Values estimated by a neural network (not simulated directly).

AlAsP (31.25% P)/AlGaAs (68.75% Al) heterostructure, coherently strained to (001)-oriented AlP; ML-HSE06+SOC (remark: this method failed a lab check); barrier height for electrons going from AlAs$_{0.6875}$P$_{0.3125}$ to Al$_{0.6875}$Ga$_{0.3125}$As: 0.2 eV
Li$_4$UO$_5$ (I4/m, tetragonal), point defect N$_{O}$; ML-r2SCAN with HSE06 band edges (remark: further charges may be stable); (0/−) charge transition level above the VBM: 1.7 eV